Surrogate-model predictions

ML-predicted HSE06 run on SiC (space group F-43m), vacancy-mediated cobalt diffusion, 3C, on Si's site, paired with a vacancy of Si, charge 0 finished: long-range migration barrier = 4.57 eV